Learned estimates of DFT results for known or invented materials

CsRbAuSb [P4bm] by ML-r2SCAN+rVV10 → m<sub>h</sub> 1.24 m_0
orthorhombic As3 F15 N1 [P2<sub>1</sub>2<sub>1</sub>2, no. 18] by ML-r2SCAN → m<sub>h</sub> 39 m_0
V3Fe3As2Pb6O21 [P-1] by ML-r2SCAN+U → m<sub>h</sub> 6.0 m_0
orthorhombic S4 Se1 Sr1 [Pnma, no. 62] by ML-r2SCAN → m<sub>h</sub> 1.28 m_0